Estimated by a model fitted to DFT

{"compound": "β-Ga2O3", "system": "O interstitial in the first coordination shell of one Ag atom in place of a host Ga atom", "method": "estimated HSE06", "pair binding energy (Ag_Ga(+1) + O_i(+1) → Ag_Ga–O_i(+2)) [eV]": 0.69}
{"compound": "SiC", "space_group": "P63mc", "system": "Zn migration by the vacancy mechanism, 4H, on Si's site, paired with a vacancy of Si, charge -1", "method": "surrogate HSE06", "migration enthalpy [eV]": 3.99}
{"compound": "α-Al2O3", "space_group": "R-3c", "system": "Fe_i interstitial beside a Cu_i interstitial", "method": "estimated HSE06", "binding energy in the neutral charge state [eV]": 0.97}
{"compound": "wurtzite AlN", "system": "Fe on the Al site paired with a Zr atom occupying an Al site", "method": "ML-HSE06", "pair binding energy (Fe_Al(0) + Zr_Al(+1) → Fe_Al–Zr_Al(+1)) [eV]": 0.09}
{"compound": "polar orthorhombic HfO2", "system": "single Y atom replacing Hf as a nearest neighbour of the Ba_Hf substitutional defect", "method": "ML-estimated HSE06", "reaction energy gain for Ba_Hf(-2) + Y_Hf(-1) → Ba_Hf–Y_Hf(-3) [eV]": -0.24}
{"compound": "2H-WSe2", "system": "Cl replacing a Se atom paired with Sr replacing a W atom", "method": "estimated HSE06", "energy released by the reaction Cl_Se(+1) + Sr_W(0) → Cl_Se–Sr_W(+1) [eV]": 1.19}
{"compound": "C", "system": "Ti in interstitial configuration, q = +4, diamond-cubic", "method": "ML-estimated r2SCAN", "rate-limiting migration barrier [eV]": 2.44}
{"compound": "Hf0.5Zr0.5O2 in hafnia's polar orthorhombic form, with Hf and Zr in alternate (001) planes", "system": "interstitially diffusing Al, q = -1", "method": "estimated r2SCAN", "migration barrier [eV]": 1.41}
{"compound": "cubic BN", "system": "O on the N sublattice paired with the Mo_B substitutional defect at nearest-neighbour distance", "method": "ML-HSE06", "remark": "shallow levels aren't counted", "transition level above valence band (-1/-2) [eV]": 5.22}
{"compound": "wurtzite GaN", "system": "beryllium atom at an interstitial site next to an iron interstitial", "method": "ML-predicted HSE06", "Fermi-level-dependent binding energy at the valence band's top [eV]": -1.57}
{"compound": "zircon-type HfSiO4", "system": "vacancy on the O sublattice and Lu substituting for Si side by side", "method": "ML-estimated HSE06", "association energy for Lu_Si(-1) + v_O(+1) → Lu_Si–v_O(0) [eV]": 2.11}
{"compound": "crystalline InGaZnO4, with Ga and Zn ordered in rows", "system": "S_O-Zr_Ga pair", "method": "ML-HSE06", "remark": "shallow levels aren't counted", "transition level above valence band (+3/+1) [eV]": 0.83}